Task: estimate the ML-r2SCAN result for Ni<sub>2</sub>RhP (space group #63).
Answer: ω<sub>p</sub> 3.9 eV

Task: estimate the ML-HSE06 result for Se on As's site in RbKAs3 (space group Fmmm) (remark: further charges may be stable).
Answer: (1+/0) defect level above the top of the valence band 0.3 eV

Q: What does ML-r2SCAN give for RbCoBeH6 (space group Pnma)?
A: The hole effective mass is 32 m0.

Task: estimate the ML-r2SCAN result for Zr21Sc3Zn9CuAg2 (space group P-4).
Answer: modulus of elasticity in shear 41 GPa

Q: What does ML-r2SCAN+U give for BaNi<sub>2</sub>O<sub>4</sub> (space group #11) (remark: without LO-TO splitting)?
A: The highest Γ-point phonon frequency is 634 cm⁻¹.

Q: What does ML-r2SCAN give for Ni3Mn on amorphous HfO2 (remark: a learned potential made the glass)?
A: The unrelaxed work of adhesion is 1.9 J/m^2.

Q: What does ML-r2SCAN give for Ca6N3I2Cl (space group I-42m)?
A: The incompressibility is 52 GPa.

Task: estimate the ML-r2SCAN result for Ta<sub>2</sub>W<sub>3</sub>Sb<sub>2</sub> (space group #139).
Answer: electrical resistivity at 300 K 39 μΩ-cm